Surrogate-model predictions

1. Cmce Bi2TeO6(010) on P4/nmm TmOI(001): ML-predicted r²SCAN+rVV10 W_sep 0.36 J/m^2
2. LiO(0001) with a tetragonal ZrO₂(101) overlayer: ML-predicted r²SCAN+rVV10 W_sep 0.74 J/m^2